Estimates, from a fitted model

# ML-estimated volume per atom [Å³]; ML-estimated shear modulus [GPa]; ML-estimated highest Raman-active frequency [cm⁻¹]; ML-estimated Debye characteristic temperature [kelvin]; ML-estimated enthalpy of formation ΔH_f [eV/atom]
GaK2Li4Nb3O12 | 13.07 37.1 880 426 -2.6
CoFeGe3O3 | 14.25 49.4 620 385 -1.1
DyC6N9 | 14.78 16.1 2500 325 0.00